Machine-learning estimates, not calculations

| crystal | space group | system | method | result |
|---|---|---|---|---|
| 4H-SiC | - | complex of Cl on the C sublattice and the In-on-C substitution at nearest-neighbour separation | estimated HSE06 | complex binding energy for total charge -2 0.18 eV |
| monoclinic HfO2 | P21/c | Ba at a Hf site paired with a Cu_Hf substitution | ML-estimated HSE06 | binding energy for E_F pinned at mid-gap 0.19 eV |